At the ML-RPBE level, a (110)-oriented surface of La2SnSe in P4/mmm shows an oxygen adsorption energy calculated with the RPBE functional of -1.14 eV.